Surrogate-model predictions for possibly hypothetical materials (not calculations)

1. RhPdCuGe (F-43m): ML-r²SCAN unscreened plasma frequency 5.66 eV